Estimated by a model fitted to DFT

Crystal & Space group & Case & Theory & Remark & Result \\
\hline
bixbyite yttrium sesquioxide & - & diffusion of interstitial phosphorus, q=+1 & ML-predicted r2SCAN & - & migration barrier 1.44 eV \\
β-Ga2O3 & C2/m & Ni on Ga's site next to Re on Ga's site & surrogate HSE06 & - & E$_b$ for Ni$_\text{Ga}$ (q = -1) + Re$_\text{Ga}$ (q = +2) ⇌ (Ni$_\text{Ga}$-Re$_\text{Ga}$) (q = +1) (positive means attraction) 0.82 eV \\
zinc-blende gallium monoarsenide & - & fluorine on the arsenic site paired with rhenium on the gallium site & ML-estimated HSE06 & - & E$_b$ for F$_\text{As}$ (q = 0) + Re$_\text{Ga}$ (q = 0) ⇌ (F$_\text{As}$-Re$_\text{Ga}$) (q = 0) (positive means attraction) 0.99 eV \\
monoclinic zirconium(IV) oxide & P2$_1$/c & scandium on the zirconium site paired with tin on the zirconium site & ML-estimated HSE06 & - & E$_b$ for neutral defects (positive means attraction) 0.13 eV \\
sinoite (disilicon dinitride oxide) & - & strontium on the silicon site paired with interstitial copper & estimated HSE06 & shallow levels aren't counted & ε(0/-) − E$_v$ 2.24 eV \\
α-quartz silicon(IV) oxide & - & vacancy-mediated phosphorus diffusion on the oxygen sublattice, q=+1 & ML-estimated r2SCAN & - & migration barrier 3.96 eV \\
2H-moly disulfide & - & phosphorus on the molybdenum site paired with yttrium on the molybdenum site & ML-HSE06 & shallow levels aren't counted & ε(-/2-) − E$_v$ 0.64 eV \\
monoclinic hafnium zirconate (HfZrO$_4$) & Pc & lanthanum on the zirconium site paired with a vacancy on the hafnium sublattice, an ordered alloy & ML-estimated HSE06 & - & E$_b$ for La$_\text{Zr}$ (q = +1) + V$_\text{Hf}$ (q = 0) ⇌ (La$_\text{Zr}$-V$_\text{Hf}$) (q = +1) (positive means attraction) 1.62 eV \\
4H-carborundum & - & vanadium on the silicon site paired with interstitial beryllium & ML-HSE06 & - & E$_b$ for neutral defects (positive means attraction) 1.3 eV \\
hexagonal lanthanum sesquioxide & - & germanium on the lanthanum site paired with phosphorus on the lanthanum site & ML-HSE06 & shallow levels aren't counted & ε(-/3-) − E$_v$ 4.38 eV \\
2H-tungsten(IV) sulfide & P6$_3$/mmc & beryllium on the tungsten site paired with niobium on the tungsten site & ML-estimated HSE06 & - & E$_b$ for p-type limit, E$_F$ = E$_v$ (positive means attraction) 0.36 eV \\
cubic carbon (C) & Fd$\bar{3}$m & cobalt on a lattice site paired with magnesium on a lattice site & ML-HSE06 & shallow levels aren't counted & ε(2+/+) − E$_v$ 0.15 eV \\